# ML estimates for possibly hypothetical materials (not simulated directly)

When Y vacancy in YVO4 [P2/c] (in the growth that favours it most) is calculated with ML-r2SCAN with HSE06 band edges (remark: further charges may be stable), the formation energy at the VBM for charge state 0 is 6.24 eV.

When Pt₆UPd₁₂ [R3̄] is calculated with ML-r²SCAN, the energy of the lowest non-ferromagnetic order relative to the ferromagnetic state is 1 meV per magnetic atom.

When ZnHf(CrO₄)₃ [R3c] is calculated with ML-r²SCAN, the mean atomic volume is 15.9 Å³ per atom.

When Ag₂CdIn₂Sn [Fmm2] is calculated with ML-r2SCAN+rVV10, the mean atomic volume is 22.2 Å³ per atom.

When Sc₅Cu [Cmmm] is calculated with ML-r²SCAN, the sound velocity vT (shear mode) is 2.99 km/s.

We ran ML-r²SCAN on Y3InTi2 [P4/mmm] and found that its elastic stiffness constant C11 is 99 GPa.

When ScZr4Al [Cmmm] is calculated with ML-r²SCAN, the calculated density is 5.49 g/cc.

When Pr₂Pt₂O₇ [Fd3̄m] is calculated with ML-r²SCAN, the lattice vibrational free energy at 298 K is 37 meV atom⁻¹.